compound	space group	system	method	remark	charge-state 0 formation energy (EF at the VB maximum) [eV]
WSeS	P63mc	Nb on W's site, in the growth that favours it most	ML-r²SCAN+rVV10 with HSE06 band edges	further charges may be stable	0.22
GaAlSb2	P-4m2	C atom occupying a Sb lattice site, defect formation energy minimized over growth conditions	ML-r²SCAN+rVV10 with HSE06 band edges	further charges may be stable	2.45
RbSmSiS4	P212121	P on Si's site, in the growth that favours it most	ML-r²SCAN+rVV10 with HSE06 band edges	further charges may be stable	1.28
AgZn2AlTe4	I-42m	N atom occupying a Te lattice site, defect formation energy minimized over growth conditions	ML-r²SCAN+rVV10 with HSE06 band edges	further charges may be stable	4.13